The (010) facet of Mo₅Ge₄ (Pnma) was studied in ML-DFT (PBEsol), where its γ_surf equals 1.64 J/m².
Within ML-HSE06 hybrid DFT, a Lu self-interstitial in perovskite CeLuO₃ (remark: further charges may be stable) is found to have a (-/0) defect level above the top of the valence band of 3.56 eV.
Hf₂Cu/Ge(110) was studied in ML-r2SCAN meta-GGA, where its specific interfacial energy equals -0.21 J/m².
NiTi₇O₁₆ (P2/c) was studied in ML-r2SCAN meta-GGA, where its m_h* equals 3.3 m_e.
Within ML-r2SCAN meta-GGA, Ta₂Si/ZnO(0001) is found to have a specific interfacial energy of -1.11 J/m².
Within an ML model of a dielectric-dependent hybrid + SOC, the BaTiO₃–Sr₀.₅Pb₀.₅Hf₀.₅Ti₀.₅O₃ heterointerface grown on BaSnO₃(001) (remark: this method failed a lab check) is found to have a valence band offset E_v(BaTiO₃) − E_v(Sr₀.₅Pb₀.₅Hf₀.₅Ti₀.₅O₃) of -0.43 eV.
Ru3Pt on amorphous HfO2 with 7 O/nm² between them was studied in ML-r2SCAN meta-GGA (remark: a learned potential made the glass), where its work of separation W_sep without relaxation equals 1.98 J/m².
Within ML-PBEsol + SOC, CrNi₁₄Si (I4/mmm) is found to have an intrinsic resistivity at 300 K of 17.7 μΩ·cm.
Ba₃MnUS₆ (R3̄c) was studied in ML-r2SCAN+rVV10, where its mean κ_lat at 300 K with no phonon–isotope scattering (r2SCAN phonon BTE) equals 2.02 W/m-K.
an Ag(111)/SnO₂(101) stack was studied in ML-r2SCAN+rVV10 with HSE06 band edges, where its Schottky barrier to the conduction band equals -0.10 eV.
Within ML-r2SCAN meta-GGA, ordered K₁.₅Li₀.₅MgSn (Pm) is found to have an electron effective mass of 0.38 m_e.
Within ML-r2SCAN+rVV10, ZnCuB₃IF₁₂ (P1) is found to have an estimated electronic band gap of 1.00 eV.
Within ML-r2SCAN meta-GGA, YAg₂Au₆ (C2/m) is found to have a formation energy from the elements of -0.33 eV per atom.
Within an ML model of a dielectric-dependent hybrid + SOC, the β-Ga₀.₇₅Al₁.₂₅O₃–β-Ga₁.₇₅In₀.₂₅O₃ heterointerface grown on β-Ga₂O₃(001) (remark: this method failed a lab check) is found to have a valence band offset E_v(β-Al₁.₂₅Ga₀.₇₅O₃) − E_v(β-In₀.₂₅Ga₁.₇₅O₃) of -0.19 eV.
Within ML-r2SCAN+rVV10, Zr₁₉.₇Te₇.₇Ti₆O₆₆.₇ glass (remark: a learned potential made the glass) is found to have a formation energy of -3.00 eV per atom.
Within ML-r2SCAN meta-GGA, KZr₃GaAsS₂ (R3̄m) is found to have an estimated electronic band gap of 0.00 eV.